a-Ti0.6Ca0.4O1.6/4H-SiC stack
functional: ML-r2SCAN with hybrid band edges
remark: a learned potential made the glass; this method failed a lab check
electron barrier: -0.27 eV

a-P0.9Zr0.1O2.45/GaSb stack
functional: ML-r2SCAN with hybrid band edges
remark: a learned potential made the glass; this method failed a lab check
electron barrier: 3.82 eV

a-Hf0.9Zr0.1O1.71N0.19/GaN stack
functional: ML-r2SCAN with hybrid band edges
remark: a learned potential made the glass; this method failed a lab check
electron barrier: 1.52 eV

a-Al0.6Ho0.4O1.5/InAs stack
functional: ML-r2SCAN with hybrid band edges
remark: a learned potential made the glass; this method failed a lab check; 4f levels left out
electron barrier: 3.49 eV

a-Zr0.9Nb0.1O2.05/GaN stack
functional: ML-r2SCAN with hybrid band edges
remark: a learned potential made the glass; this method failed a lab check
electron barrier: 1.13 eV

a-Sn0.9Ga0.1O1.95/GaN stack
functional: ML-r2SCAN with hybrid band edges
remark: a learned potential made the glass; this method failed a lab check
electron barrier: -1.15 eV

a-Ge0.5Hf0.5O1.22P0.52/4H-SiC stack
functional: ML-r2SCAN with hybrid band edges
remark: a learned potential made the glass; this method failed a lab check
electron barrier: 0.33 eV

amorphous Ho0.7Ti0.3O1.65 on GaN
functional: ML-r2SCAN with hybrid band edges
remark: a learned potential made the glass; this method failed a lab check; 4f levels left out
electron barrier: 1.32 eV

a-Al0.8La0.2O1.09N0.27/1L-MoS2 stack
functional: ML-r2SCAN with hybrid band edges
remark: a learned potential made the glass; this method failed a lab check
electron barrier: 2.63 eV

a-CaMgTe2/In2AsP stack
functional: ML-r2SCAN with hybrid band edges
remark: a learned potential made the glass; this method failed a lab check
electron barrier: 2.31 eV

a-Ba0.6Tb0.4O1.2/4H-SiC stack
functional: ML-r2SCAN with hybrid band edges
remark: a learned potential made the glass; this method failed a lab check; 4f levels left out
electron barrier: -0.37 eV

amorphous Dy0.7Zr0.3O1.41N0.16 on GaN
functional: ML-r2SCAN with hybrid band edges
remark: a learned potential made the glass; this method failed a lab check; 4f levels left out
electron barrier: 1.37 eV